1. tetragonal MgF$_{2}$(110)/half-Heusler NbFeSb(110) interface: ML-r²SCAN+rVV10 with HSE06 band edges valence-band offset (MgF$_{2}$ minus NbFeSb) -6.48 eV
2. Ac$_{3}$Pt$_{2}$As$_{3}$ (Cmcm), (1 7 0) surface: ML-r2SCAN γ$_{surf}$ 0.83 J/m^2
3. amorphous Hf$_{0.49}$Ta$_{0.28}$Al$_{0.23}$O$_{x}$: ML-r2SCAN (remark: a learned potential made the glass) static dielectric constant 16.6
4. Co2GeO4F2 (Pnma), neutral F vacancy, F-rich: ML-r2SCAN E$_{form}$ 3.85 eV
5. Ag(001) on BaWO4(101) (scheelite structure): ML-r²SCAN+rVV10 with HSE06 band edges φ$_{Bn}$ 2.66 eV
6. KCaMoReO8 (P2/c), at 300 K: ML-r2SCAN κ$_{L}$ (isotopically pure) 0.87 W/m-K
7. TaGe$_{2}$/CdS(0001) contact: ML-r²SCAN with HSE06 band edges (remark: this method failed a lab check) φ$_{Bn}$ 0.01 eV
8. amorphous Si-Zr-Al-O-N (cation ratio Si:Zr:Al = 56:24:20, N/(N+O) = 0.28): ML-r²SCAN with HSE06's shift (remark: a learned potential made the glass; this method failed a lab check) estimated E$_{g}$ (Tauc) 4.11 eV
9. Mn$_{3}$Al$_{3}$Zn$_{8}$Fe$_{3}$Ir$_{3}$ (F$\bar{4}$3m): ML-r2SCAN formation enthalpy -0.24 eV per atom
10. ScWC (P3m1), (11$\bar{2}$0) surface: ML-r²SCAN+rVV10 γ$_{surf}$ 2.54 J/m^2
11. La$_{2}$NiRh$_{6}$Ge (R$\bar{3}$m): ML-r2SCAN estimated band gap 0.00 eV
12. Zr5Si3 on c-BN(001): ML-r2SCAN interface energy E$_{int}$ 3.40 J/m^2